amorphous B60Si22Ge18 oxide / ML-r²SCAN (remark: a learned potential made the glass) / εs 3.90
Si0.57In0.26Zr0.1Ti0.07O1.87 glass / ML-r²SCAN (remark: a learned potential made the glass) / εs 8.3
barium boron oxynitride glass (Ba0.91B0.09O0.08N0.644) / ML-r²SCAN (remark: a learned potential made the glass) / εs 18.7
amorphous Ca69Hf31 oxide / ML-r²SCAN (remark: a learned potential made the glass) / εs 15.0
amorphous Sn58In24Fe18 oxide / ML-r²SCAN (remark: a learned potential made the glass) / εs 15.1
silicon lanthanum oxynitride glass (Si0.77La0.23O1.257N0.419) / ML-r²SCAN (remark: a learned potential made the glass) / εs 9.8
P0.84Bi0.12Ti0.04Ox glass / ML-r²SCAN (remark: a learned potential made the glass) / εs 7.6
Al0.51Y0.25Si0.24O1.62 glass / ML-r²SCAN (remark: a learned potential made the glass) / εs 9.5
amorphous Zr59Ta20Cu14Y7 oxide / ML-r²SCAN (remark: a learned potential made the glass) / εs 22.1
hafnium boron barium oxynitride glass (Hf0.46B0.31Ba0.23O0.57N0.697) / ML-r²SCAN (remark: a learned potential made the glass) / εs 15.6
amorphous Al77Si17Ti6 oxide / ML-r²SCAN (remark: a learned potential made the glass) / εs 8.2
Zr0.76Si0.14Zn0.1Ox glass / ML-r²SCAN (remark: a learned potential made the glass) / εs 19.8